Output of a DFT surrogate for known or invented materials (not first-principles results).

Crystal  Symmetry  Theory  Debye temperature TD [K]
Ag2HgGeTe3Se  Cm  ML-r²SCAN+rVV10  147
Ti3Re2NiCu3  I4mm  ML-r2SCAN  405
LaAu2Sb2O4S2  I4/mmm  ML-r²SCAN+rVV10  264
Ba8Fe2Ru2O13  C2/m  ML-r²SCAN+U  337
ZnIn4P4S  R3m  ML-r²SCAN+rVV10  302
Nb12MoO33  P1  ML-r2SCAN  544
PrRh4C  P6/mmm  ML-r2SCAN  361
In8Sc2Pt  Immm  ML-r2SCAN  203
ThCu6Ga6  Immm  ML-r2SCAN  371
Mn2FeNi9  P-3m1  ML-r2SCAN  511
La2RuRhTl2Se2  P-4m2  ML-r2SCAN  196
LiLaSiS4  P21/m  ML-r²SCAN+rVV10  285
Tl3Ni12SbTe8  C2/m  ML-r2SCAN  209
OsNi5  Cmmm  ML-r2SCAN  447
Sc5Be3N8  R-3m  ML-r2SCAN  820
TiFe2AlCr4  Pmmm  ML-r2SCAN  529
TiCuAuAl  P-3m1  ML-r2SCAN  336
Ga7Se10  R32  ML-r²SCAN+rVV10  234
EuZn2Pb2  P42/mmc  ML-r2SCAN  164
CrMn2Rh  Fm-3m  ML-r2SCAN  424
Zn9AgGe3Pt3  Cmmm  ML-r2SCAN  234
Ca3Ir2Rb4  C2/m  ML-r2SCAN  123
La3In5S12  Pnna  ML-r2SCAN  284
NiSiAsO6  P-31c  ML-r²SCAN+U  696
K2Cu3(SO3)4  P-1  ML-r2SCAN  294
BaSrMg6  P-6m2  ML-r2SCAN  215
Pb3(TaO4)2  R-3m  ML-r²SCAN+rVV10  202
TiTa3Hg4  Pm-3m  ML-r2SCAN  227
La2Co3RuSn4  P-4m2  ML-r2SCAN  276
BiPaCl8  Pnma  ML-r2SCAN  147
Ac5Si3  P63/mcm  ML-r2SCAN  189
KLaFe(SN)6  P-31c  ML-r2SCAN  265